Approximate values from a learned model for known or invented materials (not calculations).

We ran ML-HSE06 with spin–orbit coupling on the AlAsP (43.75% P)/Ge heterojunction, coherently strained to (001)-oriented GaAs (remark: this method failed a lab check) and found that its conduction band offset ΔE_c (positive if lower in AlAs0.5625P0.4375) is 0.21 eV.